Within ML-r2SCAN, Hf₂Ti₂SbIr₆Pt [Pbam, #55] is found to have a R(550 nm) of 53.2 %. YTi₃Mg [P2₁, #4] was studied in ML-r2SCAN, where its R(550 nm) equals 57.9 %. Within ML-r²SCAN+rVV10, Nd₂Zr₃Sc₃Sb₁₀ [Cmme, #67] is found to have a R(550 nm) of 49.7 %. Ca₂Zr [P4/mmm, #123] was studied in ML-r2SCAN, where its R(550 nm) equals 62.2 %. LaIrAl₄ [Cmcm, #63] was studied in ML-r2SCAN, where its R(550 nm) equals 56.1 %. Within ML-r2SCAN, Er₂Cu₃B₂Pt₁₀Rh [C2/m, #12] is found to have a R(550 nm) of 58.6 %. Within ML-r2SCAN, La₃Cu₂Si₃ [Pmm2, #25] is found to have a R(550 nm) of 46.4 %. Within ML-r2SCAN, Ca2GaAu3In4 [P3m1] is found to have a R(550 nm) of 63.1 %. Within ML-r2SCAN, Y₂Nb₂Zn₃Ga₄Sn₃Pt₄ [P-4m2, #115] is found to have a R(550 nm) of 52.8 %. Mn₃Mo [Fm-3m, #225] was studied in ML-r2SCAN, where its R(550 nm) equals 51.2 %. Hf₆WAl [P4/mmm, #123] was studied in ML-r2SCAN, where its R(550 nm) equals 54.1 %. La7Sc2Pd4Pt [R3m] was studied in ML-r2SCAN, where its R(550 nm) equals 55.7 %. YRh₄Cu [P-6m2, #187] was studied in ML-r2SCAN, where its R(550 nm) equals 65.5 %. Y5Zn2CuRh2 [Pm] was studied in ML-r2SCAN, where its R(550 nm) equals 52.3 %. Ba₃SrSi₂Ge₄ [P-3m1, #164] was studied in ML-r2SCAN, where its R(550 nm) equals 39.2 %. VSn₁₆Te₁₈Se₂ [F-43m, #216] was studied in ML-r2SCAN, where its R(550 nm) equals 54.6 %.